Estimates from a network trained on simulations.

ML-DFT-r2SCAN gives ordered SnAs$_{0.2}$P$_{0.8}$ (Immm) an E$_{f}$ of -0.01 eV/atom.
ML-DFT-r2SCAN predicts that NbCuZnAl intermetallic (Pmmm) has an E$_{f}$ of -0.25 eV/atom.
ML-r²SCAN+rVV10 predicts that the potassium silver neptunium telluride KAgNpTe$_{3}$ (Cmcm) has an E$_{f}$ of -0.99 eV/atom.
ML-r²SCAN+rVV10 predicts that Ga$_{13}$Sb$_{8}$P$_{5}$ (I$\bar{4}$) has an E$_{f}$ of -0.27 eV/atom.
ML-DFT-r2SCAN predicts that BaAu$_{4}$In$_{6}$ intermetallic (P$\bar{6}$m2) has an E$_{f}$ of -0.44 eV/atom.
ML-r²SCAN+rVV10 predicts that Ac$_{8}$In$_{3}$ intermetallic (Cmme) has an E$_{f}$ of -0.35 eV/atom.
ML-DFT-r2SCAN predicts that Ti$_{2}$CuZn$_{3}$ intermetallic (Pmm2) has an E$_{f}$ of -0.21 eV/atom.
ML-DFT-r2SCAN gives Sc2CrIrO8 (Cmmm) an E$_{f}$ of -2.35 eV/atom.
ML-r²SCAN+U+rVV10 gives SnVSe2 (Pnnm) an E$_{f}$ of -0.65 eV/atom.
ML-DFT-HSE06 gives Y$_{2}$Gd$_{2}$HO$_{4}$TeF (I$\bar{4}$m2) an E$_{f}$ of -3.13 eV/atom.
ML-r²SCAN+rVV10 predicts that the francium thorium selenide Fr$_{2}$Th$_{3}$Se$_{6}$ (C2/m) has an E$_{f}$ of -1.85 eV/atom.
ML-DFT-r2SCAN predicts that TiAl$_{8}$FeCu$_{4}$ intermetallic (C2/m) has an E$_{f}$ of -0.27 eV/atom.